Surrogate-model predictions

According to ML-r2SCAN+rVV10, Im-3m Ir3Ge7(110) on Pnma SnS(100) (remark: this method failed a lab check: work of separation) has a separation work of 0.9 J/m^2.

According to ML-r2SCAN+rVV10, P42/mnm IrO2(110) on Fm-3m Ni(100) has a separation work of 2.9 J/m^2.

According to ML-r2SCAN+rVV10, P213 RhSi(100) on Fm-3m Ca(110) has a separation work of 2.2 J/m^2.

At the ML-r2SCAN+rVV10 level, R-3m Sr2NI(0001) on R-3c Al6Ge5(11-20) shows a separation work of 0.5 J/m^2.

According to ML-r2SCAN+rVV10, Fm-3m ZrN(100) on F-43m HoNiSb(110) (remark: this method failed a lab check: work of separation) has a separation work of 1.8 J/m^2.

At the ML-r2SCAN+rVV10 level, Sn(100)/Ag2GeS3(010) (remark: this method failed a lab check: work of separation) shows a separation work of 0.8 J/m^2.

According to ML-r2SCAN+rVV10, LaNbO4(110)/ThO2(111) has a separation work of 1 J/m^2.

According to ML-r2SCAN+rVV10, V(110)/Mo3Ge(100) has a separation work of 5 J/m^2.

At the ML-r2SCAN+rVV10 level, Ba(110) on NaF(001) (rock salt structure) (remark: this method failed a lab check: a work of adhesion's change between two substrates) shows an ideal work of separation (W_sep) of 0.2 J/m^2.

According to ML-r2SCAN+rVV10, CoF2(100)/ZnSb2O6(100) has a separation work of 2.1 J/m^2.

According to ML-r2SCAN+rVV10, AgLaOS(102)/PdP2O6(010) has a separation work of 0.9 J/m^2.

At the ML-r2SCAN+rVV10 level, Pt(100)/HfW2(111) shows a separation work of 6.8 J/m^2.

At the ML-r2SCAN+rVV10 level, Fm-3m Pt(100) on P4/mmm NbIr(110) shows a separation work of 6.7 J/m^2.

According to ML-r2SCAN+rVV10, ThNiSn(100)/TeO2(101) has a separation work of 2.5 J/m^2.

At the ML-r2SCAN+rVV10 level, the Sr(111)/MoSi2(101) interface (remark: this method has passed no lab check, and failed one on pairs that react) shows an ideal work of separation (W_sep) of 2.1 J/m^2.

At the ML-r2SCAN+rVV10 level, CaWO4(001)/cubic BN(110) shows a separation work of 1.1 J/m^2.

At the ML-r2SCAN+rVV10 level, SrGa4(112)/Li(100) shows a separation work of 1.3 J/m^2.

At the ML-r2SCAN+rVV10 level, ZnAl2S4(100)/SiO2(001) (I-42d) shows a separation work of 2.3 J/m^2.

According to ML-r2SCAN+rVV10, Ti6Ge5(010)/MgGeP2(110) (remark: this method failed a lab check: work of separation) has a separation work of 1.6 J/m^2.

According to ML-r2SCAN+rVV10, LiGa(111)/Bi2GeTe4(0001) (remark: this method failed a lab check: work of separation) has a separation work of 0.7 J/m^2.

At the ML-r2SCAN+rVV10 level, ScNi2(111)/SrF2(111) (remark: this method failed a lab check: work of separation) shows a separation work of 0.8 J/m^2.

According to ML-r2SCAN+rVV10, LaPt2(111)/Ba4Sb2O(101) (remark: this method failed a lab check: work of separation) has a separation work of 1.5 J/m^2.

According to ML-r2SCAN+rVV10, Ag2F(01-11)/Zr(0001) has a separation work of 3.7 J/m^2.

At the ML-r2SCAN+rVV10 level, Pd2Si(10-10)/ZnSnSb2(101) (remark: this method failed a lab check: work of separation) shows a separation work of 1.7 J/m^2.